Estimates, from a fitted model

For each compound: ML-estimated band-gap energy [eV]; ML-estimated volume per atom [Å³]; ML-estimated melting temperature [K]; ML-estimated thermal conductivity κ [W/m·K]; ML-estimated Debye θ [K]
Ba2Ni0.21Be0.79TeO6, 3.4 13.75 1794 2.07 366
Eu2ZnSi2S6O, 2.6 21.9 1404 1.43 290
K2SiBi2O6, 3.3 16.49 1131 1.21 275
W0.6Mo0.4S2, 2.0 17.80 1568 79 277
BaSc1.2Fe0.8Si3O10, 3.5 12.88 1768 2.91 535
CuPb2O2Br2, 1.7 22.2 947 1.35 156
Cd0.98Al0.02Cr2Se3.93, 1.3 22.1 1465 2.93 235
ZrMgS3, 2.5 20.6 1583 2.25 352